{"compound": "orthorhombic Ba2Sc2Te5", "space_group": "Immm", "method": "ML-r2SCAN meta-GGA", "remark": "without LO-TO splitting", "top zone-centre optical mode [cm-1]": 256}
{"compound": "tetragonal Sr2CuSi2O7", "space_group": "P-421m", "method": "ML-r2SCAN meta-GGA", "remark": "without LO-TO splitting", "top zone-centre optical mode [cm-1]": 1023}